{"formula": "melt-quenched amorphous SiZrBaON (27.2 at.% Si, 5.1 at.% Zr, 4 at.% Ba, 54.2 at.% O and 9.6 at.% N)", "xc": "ML-r2SCAN+rVV10", "remark": "a learned potential made the glass", "E-modulus [GPa]": 80}